These calculated values have been blurred a little, so none is exact

| Compound | Symmetry | System | Method | Remark | Result |
|---|---|---|---|---|---|
| 4H-SiC | - | phosphorus replacing a silicon atom next to interstitial oxygen | approximate HSE06 | - | neutral binding energy 0.92 eV |
| monoclinic HfO2 | - | substitutional Ba on the Hf site next to one Zr atom in place of a host Hf atom | approximate HSE06 | the host may rearrange around Ba_Hf–Zr_Hf(0); the host may rearrange around Ba_Hf(0) | neutral binding energy 0.69 eV |
| wurtzite AlN | - | calcium atom occupying an aluminum site paired with a Zr_Al substitution | approximate HSE06 | - | binding energy for Ca_Al(+1) + Zr_Al(+1) → Ca_Al–Zr_Al(+2) -0.04 eV |
| alpha-quartz SiO2 | P3221 | S substituting for O and Zr at a site normally held by Si side by side | approximate HSE06 | - | binding energy for E_F pinned at mid-gap 0.14 eV |
| diamond cubic Si | - | Sn on Si's site next to interstitial Li | approximate HSE06 | - | binding energy for all-neutral constituents -0.04 eV |
| wurtzite GaN | P63mc | C substituting for Ga paired with Li at a Ga site | approximate HSE06 | - | binding energy associated with C_Ga(+1) + Li_Ga(-2) → C_Ga–Li_Ga(-1) 1.76 eV |
| β-Ga2O3 | - | complex of Zr replacing a Ga atom and a vacancy on the Ga site | approximate HSE06 | the host may rearrange around Zr_Ga–v_Ga(+1); Zr_Ga–v_Ga can rearrange into a lower defect; v_Ga can rearrange into a lower defect | energy released by the reaction Zr_Ga(+1) + v_Ga(0) → Zr_Ga–v_Ga(+1) 0.54 eV |
| zinc-blende GaAs | - | nearest-neighbour pair of Be at a site normally held by Ga and one Se atom in place of a host As atom | approximate HSE06 | - | pair binding energy at total charge 0 0.49 eV |
| β-Si3N4 | P63/m | C on N's site next to C on Si's site | approximate HSE06 | - | fixed-charge binding energy (q = 0) 1.15 eV |
| α-Al2O3 | - | single N atom replacing O next to the Ca-on-Al substitution | approximate HSE06 | Ca_Al–N_O(+4) can rearrange into a lower defect; Ca_Al–N_O(+4) may not be converged; the host may rearrange around Ca_Al–N_O(+4) | fixed-charge binding energy (q = +4) 2.74 eV |